ML-r2SCAN meta-GGA predicts that Sc9AlTl7PO28 (space group R3) has a mean lattice thermal conductivity with one isotope of each element at 300 K by the Boltzmann equation in r2SCAN of 3.03 W/(m K).